Estimates, from a fitted model

Columns: ML-estimated index of refraction; ML-estimated Debye θ [kelvin]; ML-estimated incompressibility [GPa]; ML-estimated band gap [eV]
(CH4)2PdCl4, 1.7 200 10 3.10
MgTeO4 [P2/c, monoclinic], 1.9 560 150 3.90
Mn2CO4, 1.8 460 110 4.91
CaH4NCl3, 1.6 290 22 6.52
Rb2SiCl6 [Fm-3m, cubic], 1.6 170 13 5.31
Ba0.259Sr0.336Ca0.1215Zn0.2835F2, 1.5 330 61 8.13
Ba1.812F2.518Ce0.1Br, 1.6 240 48 4.72
Eu0.8Ho0.2O, 2.1 340 110 0.83
AgHgSeBr, 2.5 110 23 2.04
Gd2Ti2Te2O11, 2.1 370 100 3.50
Sr2DySbO6, 1.9 460 150 4.04
SrCl2O7H2, 1.6 300 31 7.63
FePb2(ZnN)6, 2.9 320 110 1.25
CrC4O4F6, 1.5 250 13 3.38
barium copper palladium oxide (Ba3CuPdO6), 2.2 310 100 1.43
bismuth gold oxide (Bi2Au4O9), 2.7 250 110 1.57